Formula, Space group, Functional, Bulk modulus [GPa]
Mg2Mn3VCr2Ag2Pt2, R3m, ML-r²SCAN, 104
NdNi2As2, I4/mmm, ML-r²SCAN, 116
BaMgZnGe2 (barium magnesium zinc germanide), No. 119, ML-r²SCAN, 52
Au3ZrTe4 (gold zirconium telluride), No. 215, ML-r²SCAN+rVV10, 34
intermetallic Ca5Ac2Ce2Pt6, No. 217, ML-r²SCAN, 54
wurtzite-derived MoN4Zn3, -, ML-r²SCAN, 158
BCu2H2LiNb2O10, No. 15, ML-r²SCAN, 92
Sr9Al14CuPt14, P4/mmm, ML-r²SCAN, 81